Estimated by a model fitted to DFT

* monoclinic HfO₂ (space group P2₁/c, monoclinic), W diffusing interstitially, q=+6: surrogate r2SCAN migration barrier 2.45 eV
* bulk 2H-WS₂ (space group P6₃/mmc, hexagonal), vanadium diffusing interstitially, q=+2: estimated r2SCAN migration barrier 1.33 eV
* GeO2 (space group P42/mnm), Se migration by the interstitial mechanism, rutile, charge -2: ML-predicted HSE06 migration barrier 1.08 eV
* SiGe (space group F-43m), Re migration by the interstitial mechanism, ordered zinc-blende, charge -1: ML-estimated r2SCAN migration barrier 1.31 eV
* SiC (space group F-43m), W migration by the interstitial mechanism, 3C, charge +3: ML-predicted r2SCAN migration barrier 2.29 eV
* WSe2 (space group P63/mmc), B migration by the interstitial mechanism, bulk 2H, charge +1: surrogate r2SCAN migration barrier 1.11 eV
* zinc-blende ZnS (space group F4̄3m, cubic), Si diffusing interstitially, q=0: ML-predicted r2SCAN migration barrier 0.84 eV
* fluorite-type CaF₂ (space group Fm3̄m, cubic), Pt diffusing interstitially, q=+1: ML-predicted HSE06 migration barrier 1.75 eV
* bixbyite In₂O₃ (space group Ia3̄, cubic), P diffusing interstitially, q=+3: ML-estimated HSE06 migration barrier 1.66 eV
* tetragonal ZrO₂ (space group P4₂/nmc, tetragonal), O-vacancy-assisted migration of O-site Se, q=-2: ML-predicted r2SCAN migration barrier 3.24 eV
* BN (space group F-43m), Pt migration by the interstitial mechanism, zinc-blende, charge 0: ML-predicted HSE06 migration barrier 1.52 eV
* Ge, Co diffusing interstitially, q=+2: ML-predicted r2SCAN migration barrier 0.36 eV
* CdTe (space group F-43m), Cr migration by the interstitial mechanism, zinc-blende, charge +3: surrogate r2SCAN migration barrier 0.86 eV
* Ga2O3 (space group C2/m), Sb migration by the interstitial mechanism, β-phase, charge -1: estimated r2SCAN migration barrier 0.48 eV
* fluorite-type CoSi₂ (space group Fm3̄m, cubic), Si-vacancy-assisted migration of Si-site Zn: ML-estimated r2SCAN migration barrier 1.79 eV
* Mo (space group Im-3m), P migration by the vacancy mechanism, bcc, on Mo's site, paired with a vacancy of Mo: ML-r2SCAN migration barrier 1.41 eV